| Compound | Symmetry | Method | Remark | Result |
|---|---|---|---|---|
| junction between β-Al0.5In0.25Ga1.25O3 and β-AlGaO3, coherently strained to (001)-oriented β-Al0.5In0.5GaO3 | - | an ML model of a dielectric-dependent hybrid+SOC | this method failed a lab check | VBO (β-Al0.5In0.25Ga1.25O3 relative to β-AlGaO3) 0.16 eV |
| Ir in Al at 500 K | - | ML-r²SCAN | - | ΔG_seg at grain boundaries -0.63 eV |
| V solute in hcp Co at 550 K | - | ML-r²SCAN | - | ΔG_seg at grain boundaries -0.16 eV |
| magnesium indium oxide (MgIn2O4) | Cm | ML-r²SCAN | - | shear modulus G 61 GPa |
| TaFe3 | P3m1 | ML-r²SCAN | - | bulk resistivity at room temperature 53 μΩ·cm |
| single-layer Sb2Te3/Hf(0001) | - | ML-r²SCAN+rVV10 with HSE06 band edges | this method failed a lab check | electron injection barrier -0.17 eV |
| amorphous MgHfO3 on GaN | - | ML-r²SCAN with hybrid band edges | a learned potential made the glass; this method failed a lab check | CBO (MgHfO3 relative to GaN) 1.73 eV |
| InAlP2(110) covered by PdSb | - | ML-r²SCAN | - | interface energy E_int 0.69 J/m² |